At the ML-DFT (r2SCAN) level, ThAgAsO (space group I4/mmm) shows a shear modulus of 59 GPa. According to ML-RPBE, the (0001) surface of Sr3CuP2 (space group P3m1) has an O adsorption energy (RPBE) of -1.90 eV. According to ML-DFT (r2SCAN), WMo3Re4 intermetallic (space group C2) has a plasma frequency of 5.65 eV. According to ML-r2SCAN+rVV10, Pd(111) on Al2O3(11−20) (corundum structure) (remark: this method failed a lab check) has a reversible work per unit area to separate the interface into two free surfaces of 1.30 J/m2. At the ML-DFT (r2SCAN) level, As2MgPtO6 (space group P21/c) shows an electron effective mass of 1.52 mₑ. According to ML-DFT (r2SCAN), PbH4C4O6 (space group C2221) (remark: without LO-TO splitting) has a maximum zone-center phonon frequency (no LO-TO splitting) of 3211 cm-1. At the ML-DFT (r2SCAN) level, the (10-1) surface of Nb2Rh2Pd intermetallic (space group C2/m) shows a work function φ of 4.26 eV. At the ML-DFT (r2SCAN) level, an isolated Al solute atom in gallium (Ga) (space group Fd-3m) shows an enthalpy of dissolution of the solute from its elemental form of 0.23 eV. At the ML-r2SCAN+rVV10 level, ZrPoSe2 (space group Pnma) shows a predicted band-gap energy of 0.28 eV. At the ML-DFT (r2SCAN) level, the (010) surface of NdSm2Tb5 intermetallic (space group Pbam) shows an E_surf of 0.99 J/m2. At the ML-r2SCAN+rVV10 level, a-La0.7Hf0.2Si0.1O1.65 (remark: a learned potential made the glass) shows an energy of formation ΔE_f of -3.68 eV/atom. At the ML-DFT (r2SCAN) level, Ti3Nb4MoC8 (titanium niobium molybdenum carbide) (space group P-4m2) shows a predicted band-gap energy of 0.00 eV. At the ML-r2SCAN+rVV10 level, I4/mmm WSi2(101) on top of Im-3m Li(110), lattice match 4 (remark: this method failed a lab check) shows a work per unit area to separate the interface into two free surfaces of 2.28 J/m2. At the ML-DFT (r2SCAN) level, largely disordered Al3Ir on amorphous HfSiO4 with 2 O/nm² between them (remark: a learned potential made the glass; this method failed a lab check) shows an effective work function of the metal on the dielectric of 3.95 eV. At the ML-r2SCAN+rVV10 level, a neutral Te-site vacancy in NaSi3SbTe5 (space group Cm) (Te-rich conditions) shows an energy of formation of 1.43 eV. At the ML-r2SCAN+rVV10 level, RuO3(N2O4) (space group P-1) shows a predicted band-gap energy of 0.55 eV.